{"formula": "PdFeCo6", "sg": "Amm2", "xc": "ML-r2SCAN", "predicted bandgap [eV]": 0.00}
{"formula": "K4TeS", "sg": "P21/m", "xc": "ML-r²SCAN+rVV10", "predicted bandgap [eV]": 2.30}
{"formula": "CoPd2Te6", "sg": "C2/m, No. 12", "xc": "ML-r²SCAN+rVV10", "predicted bandgap [eV]": 0.00}
{"formula": "Ho3Ni2Sn3", "sg": "Cmcm, No. 63", "xc": "ML-r2SCAN", "remark": "4f levels left out", "predicted bandgap [eV]": 0.00}